SrMgUZnO6 (Cmcm); ML-r2SCAN meta-GGA; highest polar LO phonon frequency 783 cm-1
LiNbO2(0001) (P6_3/mmc)/RbHoO2(0001) (R-3m) stack; ML-r2SCAN+rVV10 with HSE06 band edges (remark: 4f levels left out); ΔE_c (LiNbO2 relative to RbHoO2) -0.7 eV